Surrogate-model predictions

monoclinic HfO2 (No. 14), migration of the Y_Hf–V_Hf pair, q=-5
functional: estimated r2SCAN meta-GGA
migration barrier: 2.66 eV